Surrogate-model predictions

Task: estimate the ML-r2SCAN+rVV10 result for Ag(100) [Fm$\bar{3}$m] on top of K$_3$P(10$\bar{1}$0) [P6$_3$/mmc] (remark: this method failed a lab check: work of separation).
Answer: work of separation per unit area 0.5 J m-2

Q: What does ML-r2SCAN+rVV10 give for TaN(11$\bar{2}$0) (ε-TaN type) with an Al(001) overlayer (remark: this method has passed no lab check, and failed one on pairs that react)?
A: The interface separation energy is 2.1 J m-2.

Q: What does ML-r2SCAN+rVV10 give for Co$_2$FeAl(100) [Fm$\bar{3}$m] on top of LaGa$_2$(10$\bar{1}$1) [P6/mmm]?
A: The work of separation per unit area is 3.3 J m-2.

Task: estimate the ML-r2SCAN+rVV10 result for WC(10$\bar{1}$0) [P$\bar{6}$m2] on top of CoB(210) [Pnma].
Answer: work of separation per unit area 4.2 J m-2